Surrogate-model predictions for real and hypothetical materials (not first-principles results)

According to ML-r²SCAN+U, SrScRuO6 [P312] has a m*h,∥c of 7.6 mₑ.

At the ML-r2SCAN level, Ruddlesden-Popper Ti₂Ca₃O₇ shows a m*h,∥c of 4.3 mₑ.

According to ML-r²SCAN+rVV10, monoclinic C₄H₈Cl₂O [C2/c] has a m*h,∥c of 3.8 mₑ.

According to ML-r2SCAN, monoclinic potassium tetratitanate (K₂Ti₄O₉) [C2/m] has a m*h,∥c of 9.7 mₑ.

At the ML-r2SCAN level, tetragonal SnBe₂Gd₂O₇ [P4̄2₁m] shows a m*h,∥c of 8.5 mₑ.

At the ML-r²SCAN+rVV10 level, KGdZnSe3 [Cmcm] shows a m*h,∥c of 2.27 mₑ.

At the ML-r2SCAN level, ScPbF5 [Immm] shows a m*h,∥c of 2.36 mₑ.

According to ML-r²SCAN+rVV10, KLiIn2Br4Cl4 [R-3m] has a m*h,∥c of 16.5 mₑ.

According to ML-r²SCAN+rVV10, trigonal TaURbS₆ [P312] has a m*h,∥c of 4.2 mₑ.

According to ML-r²SCAN+rVV10, monoclinic C₈H₂Br₄S₂ [C2/c] has a m*h,∥c of 2.58 mₑ.

According to ML-r2SCAN, rhombohedral W₂HfSr₂N₆ [R3̄m] has a m*h,∥c of 2.11 mₑ.

At the ML-r²SCAN+rVV10 level, monoclinic Cs₇AsTe₂ [P2₁/m] shows a m*h,∥c of 5.3 mₑ.

According to ML-r2SCAN, trigonal Ba₂H₃I [P3̄m1] has a m*h,∥c of 2.09 mₑ.

According to ML-r2SCAN, monoclinic Tc₈VTl₇F₄₈ [C2/m] has a m*h,∥c of 22.6 mₑ.

According to ML-r²SCAN+rVV10, RbBiGeTe3 [P3m1] has a m*h,∥c of 3.4 mₑ.

At the ML-r2SCAN level, orthorhombic potassium trifluoroberyllate (KBeF₃) [P2₁2₁2₁] shows a m*h,∥c of 21.0 mₑ.